# ML estimates for known or invented materials (not first-principles results)

arsenic-antimony-tellurium-selenium glass (25 at.% As, 4 at.% Sb, 51 at.% Te and 20 at.% Se) | ML-r2SCAN+rVV10 (remark: a learned potential made the glass) | E_form: 0.06 eV/atom
amorphous Te88W12 oxide | ML-r2SCAN+rVV10 (remark: a learned potential made the glass) | E_form: -1.26 eV/atom
Mg-Ge-O glass (cation ratio Mg:Ge = 53:47) | ML-r2SCAN+rVV10 (remark: a learned potential made the glass) | E_form: -2.31 eV/atom
non-crystalline iron-cobalt-hafnium (87 at.% Fe, 7 at.% Co and 6 at.% Hf) | ML-DFT-r2SCAN (remark: a learned potential made the glass) | E_form: 0.08 eV/atom
Zn-Sn-Si-O glass (cation ratio Zn:Sn:Si = 48:39:13) | ML-r2SCAN+rVV10 (remark: a learned potential made the glass) | E_form: -1.86 eV/atom
rhodium-silicon-carbon-hydrogen glass (8 at.% Rh, 21 at.% Si, 68 at.% C and 3 at.% H, mass density 2.224 g cm⁻³) | ML-r2SCAN+rVV10 (remark: a learned potential made the glass) | E_form: 0.42 eV/atom
Ta-Al-Hf-O glass (cation ratio Ta:Al:Hf = 58:25:17) | ML-r2SCAN+rVV10 (remark: a learned potential made the glass) | E_form: -3.17 eV/atom
La-Si-Nb-O glass (cation ratio La:Si:Nb = 41:38:21) | ML-r2SCAN+rVV10 (remark: a learned potential made the glass) | E_form: -3.32 eV/atom
silicon-tellurium-selenium glass (41 at.% Si, 51 at.% Te and 8 at.% Se) | ML-r2SCAN+rVV10 (remark: a learned potential made the glass) | E_form: -0.01 eV/atom
silicon-antimony-selenium-sulfur glass (37 at.% Si, 7 at.% Sb, 47 at.% Se and 9 at.% S) | ML-r2SCAN+rVV10 (remark: a learned potential made the glass) | E_form: -0.31 eV/atom
non-crystalline iron-zirconium-boron (76 at.% Fe, 7 at.% Zr and 17 at.% B) | ML-DFT-r2SCAN (remark: a learned potential made the glass) | E_form: 0.02 eV/atom
non-crystalline cobalt-iron-yttrium-boron (76 at.% Co, 8 at.% Fe, 7 at.% Y and 9 at.% B) | ML-DFT-r2SCAN (remark: a learned potential made the glass) | E_form: 0.03 eV/atom
germanium-silicon-phosphorus-sulfur glass (40 at.% Ge, 8 at.% Si, 7 at.% P and 45 at.% S) | ML-r2SCAN+rVV10 (remark: a learned potential made the glass) | E_form: -0.21 eV/atom
silicon-phosphorus glass (37 at.% Si and 63 at.% P, mass density 2.608 g cm⁻³) | ML-r2SCAN+rVV10 (remark: a learned potential made the glass) | E_form: 0.11 eV/atom
amorphous Ta53Al38Ti9 oxide | ML-r2SCAN+rVV10 (remark: a learned potential made the glass) | E_form: -3.11 eV/atom
Ca21.1Si20.3O52.8N5.9 glass | ML-r2SCAN+rVV10 (remark: a learned potential made the glass) | E_form: -3.02 eV/atom